nickel disilicide (111)/ML bismuth oxychloride junction / ML-r2SCAN+rVV10 with HSE06 band edges (remark: this method failed a lab check) / ΦBn: -0.09 eV
monolayer ZrSe2 on Ir(100) / ML-r2SCAN+rVV10 with HSE06 band edges (remark: this method failed a lab check) / ΦBn: 0.50 eV
graphite/ML bismuth oxyiodide junction / ML-r2SCAN+rVV10 with HSE06 band edges (remark: this method failed a lab check) / ΦBn: -0.15 eV
cobalt(0001)/ML WSSe (S side down) junction / ML-r2SCAN+rVV10 with HSE06 band edges (remark: this method failed a lab check) / ΦBn: 0.58 eV
gold(111)/ML germanium monosulfide junction / ML-r2SCAN+rVV10 with HSE06 band edges (remark: this method failed a lab check) / ΦBn: 1.27 eV
nickel ditelluride/ML gallium telluride junction / ML-r2SCAN+rVV10 with HSE06 band edges (remark: this method failed a lab check) / ΦBn: 0.92 eV
hafnium ditelluride/ML tungsten disulfide junction / ML-r2SCAN+rVV10 with HSE06 band edges (remark: this method failed a lab check) / ΦBn: 1.06 eV
thallium(0001)/ML molybdenum ditelluride junction / ML-r2SCAN+rVV10 with HSE06 band edges (remark: this method failed a lab check) / ΦBn: 0.35 eV
silver(111)/ML germanium selenide junction / ML-r2SCAN+rVV10 with HSE06 band edges (remark: this method failed a lab check) / ΦBn: 0.84 eV
copper(100)/ML indium monoselenide junction / ML-r2SCAN+rVV10 with HSE06 band edges (remark: this method failed a lab check) / ΦBn: 0.23 eV
iridium oxide (110)/ML zirconium triselenide junction / ML-r2SCAN+rVV10 with HSE06 band edges (remark: this method failed a lab check) / ΦBn: 0.40 eV
platinum(100)/ML zirconium nitride chloride junction / ML-r2SCAN+rVV10 with HSE06 band edges (remark: this method failed a lab check) / ΦBn: 0.51 eV
tantalum carbide (100)/ML antimony telluride junction / ML-r2SCAN+rVV10 with HSE06 band edges (remark: this method failed a lab check) / ΦBn: -0.39 eV
purple plague (111)/ML platinum ditelluride junction / ML-r2SCAN+rVV10 with HSE06 band edges (remark: this method failed a lab check) / ΦBn: 0.79 eV
copper(100)/ML tin disulfide junction / ML-r2SCAN+rVV10 with HSE06 band edges (remark: this method failed a lab check) / ΦBn: 0.47 eV
monolayer ZrS3 on WSi2(110) / ML-r2SCAN+rVV10 with HSE06 band edges (remark: this method failed a lab check) / ΦBn: 0.10 eV